Machine-learned estimates follow: all values approximate what the named method would give, and none is a calculation or measurement. Some random noise has been added.

Surrogate r2SCAN+rVV10 | the Al(001)-on-aluminium diboride-type MgB2(10-11) interface carrying 5.9 B atoms per square nanometre (remark: this method has passed no lab check, and failed one on pairs that react) | relaxed work of separation (cost per unit area of detaching the film, with the impurity on the more favourable face) | 2.37 J/m2
The surrogate HSE06 result for the attachment energy (one extra neutral interstitial joining a neutral cluster, positive if bound) of the complex formed when a single Zn interstitial joins a vacancy whose nearest neighbours include four S in Si is 0.9 eV.
For reference, the surrogate HSE06 pairwise binding energy for the 1NN complex of Mo substituting for Ge with the Co_i defect in germanium (remark: all defects neutral) is 1.76 eV.
With surrogate HSE06, the defect binding energy (pair and separate parts all uncharged, positive means bound) for a substitutional Li atom paired with vanadium occupying one Si site at nearest-neighbour distance in silicon is 2.9 eV.
Surrogate r2SCAN | the C interstitial at the interface of SiGe(110) with an overlayer of Pd2Si (remark: an idealized interface) | interface segregation energy | -2.6 eV
For reference, the surrogate HSE06 total complex binding energy (summed formation energies of the neutral constituents minus that of the neutral cluster) for a cluster of three In and one Bi substituted next to a vacancy in Ge (Fd-3m) is about 4.18 eV.
The surrogate r2SCAN value of the relaxed work of adhesion for a film of Cr(110) on rock salt-type TaN(001) with S at 0.80 monolayer coverage at the interface (remark: not checked against measurements) is 0.5 J/m².
The value we adopt for the surrogate HSE06 defect-pair binding energy of Ca on the Ga sublattice next to the Br_P substitutional defect in zinc-blende GaP (remark: all defects neutral) is about 2.78 eV.
With exchange and correlation described by surrogate HSE06, the neutral binding energy (referenced to the two isolated neutral defects, positive if pairing is favoured) for an extra Zn atom between lattice sites with interstitial S as its nearest neighbour in zircon, ZrSiO4 is about 3.1 eV.
Based on surrogate r2SCAN, the segregation energy (best interface site versus semiconductor bulk, negative values favour pile-up) for substitutional Sn on the Si site at an interface site in the Eu/Si(001) stack (remark: an idealized interface) is estimated at about -2.27 eV.
In surrogate HSE06, the defect-defect binding energy associated with a defect pair in SiGe, ordered as zinc blende (the real alloy is random) with interstitial W next to the Al_Si substitutional defect (remark: all defects neutral) is 1.60 eV.
For an interstitial Fe atom and Mg on a host lattice site on neighbouring sites in germanium, the association energy (energy released on pairing, with all species neutral) expected from surrogate HSE06 is 1.9 eV.
The entry for zinc-blende ZnSe with one Re atom in place of a host Zn atom sitting right next to Zr at a site normally held by Zn (remark: all defects neutral) records the surrogate HSE06 binding energy as about 1.7 eV.
The value we adopt for the surrogate HSE06 total binding energy (fully separated minus clustered, neutral charge states throughout) of the N2PV complex in Ge (Fd-3m) is 4.95 eV.
Our surrogate r2SCAN estimate of the bulk-to-interface segregation energy for substitutional S at the interface that Si(111) forms with Zn (hcp) (remark: an idealized interface) is -2.3 eV.
Entry for one Ru atom in an interstitial position placed at the Ir-on-Si(110) interface (remark: an idealized interface): surrogate r2SCAN dopant segregation energy (best interface site relative to the semiconductor interior, negative if the interface is preferred) = about -2.24 eV.
